Surrogate-model predictions

Cmcm ZrSi2(010) on R-3c LaCuO3(01-12) | ML-estimated r2SCAN+rVV10 | work of separation 5.95 J/m²
L12 Ni3Si(111)/cubic Na2Se(111) | ML-estimated r2SCAN+rVV10 (remark: this method failed a lab check: work of separation) | work of separation 0.7 J/m²
fcc Pd(111)/monoclinic Cu2GeS3(010) | ML-estimated r2SCAN+rVV10 (remark: this method failed a lab check: work of separation) | work of separation 2.06 J/m²
hexagonal NbAu2(10-10)/cubic NbC(100) | ML-estimated r2SCAN+rVV10 | work of separation 3.5 J/m²
tetragonal Ta2B(101)/rock-salt LaBi(100) | ML-estimated r2SCAN+rVV10 | work of separation 2.12 J/m²
Pbam Ti9Se2(010) on P63/mmc Ti3Al(0001) | ML-estimated r2SCAN+rVV10 | work of separation 3.09 J/m²
orthorhombic CrB(010)/tetragonal BiOCl(001) | ML-estimated r2SCAN+rVV10 (remark: this method failed a lab check: work of separation) | work of separation 0.92 J/m²
Au(001)/C-terminated W2C(110) | ML-estimated r2SCAN+rVV10 (remark: this method has passed no lab check, and failed one on pairs that react) | work of separation 2.55 J/m²
bcc Nb(110)/orthorhombic CaTi2O4(010) | ML-estimated r2SCAN+rVV10 | work of separation 2.8 J/m²
cubic RuAl(110)/tetragonal Nb3Si2(100) | ML-estimated r2SCAN+rVV10 | work of separation 4.18 J/m²
cubic Cu3Au(111)/trigonal CaMg2As2(0001) | ML-estimated r2SCAN+rVV10 (remark: this method failed a lab check: work of separation) | work of separation 1.4 J/m²
Pm-3m KMgH3(110) on Pnma NdScO3(100) | ML-estimated r2SCAN+rVV10 | work of separation 1.96 J/m²
TiN(001) on CaF2(111) (fluorite structure) | ML-estimated r2SCAN+rVV10 (remark: this method failed a lab check: a work of adhesion's change between two substrates) | work of separation 0.62 J/m²
Heusler Co2FeSi(110)/orthorhombic BaPdS2(110) | ML-estimated r2SCAN+rVV10 (remark: this method failed a lab check: work of separation) | work of separation 1.67 J/m²
cubic BeS(100)/cubic NaBr(100) | ML-estimated r2SCAN+rVV10 | work of separation 0.46 J/m²
I4/mmm NbGa3(101) on R-3m LiPb(10-11) | ML-estimated r2SCAN+rVV10 | work of separation 1.83 J/m²
α-Pt2Si(101)/tetragonal GeO2(100) | ML-estimated r2SCAN+rVV10 (remark: this method failed a lab check: work of separation) | work of separation 0.48 J/m²
hexagonal BaNiO3(10-10)/trigonal AlPO4(10-10) | ML-estimated r2SCAN+rVV10 | work of separation 0.39 J/m²
Hf(0001)/SrO-terminated SrTiO3(001) | ML-estimated r2SCAN+rVV10 (remark: this method failed a lab check: a work of adhesion's change between two substrates) | work of separation 1.53 J/m²
cubic AlP(111)B/trigonal BaZnO2(10-10) | ML-estimated r2SCAN+rVV10 | work of separation 1.22 J/m²
rhombohedral BaNiF6(10-10)/tetragonal CaMoO4(112) | ML-estimated r2SCAN+rVV10 | work of separation 0.63 J/m²
Ti(0001)/VC(001) | ML-estimated r2SCAN+rVV10 (remark: this method has passed no lab check, and failed one on pairs that react) | work of separation 4.47 J/m²
cubic TiRu(100)/rhombohedral Ti8C5(01-12) | ML-estimated r2SCAN+rVV10 | work of separation 5.66 J/m²
tetragonal TiH2(101)/trigonal Se(10-10) | ML-estimated r2SCAN+rVV10 (remark: this method failed a lab check: work of separation) | work of separation 1.3 J/m²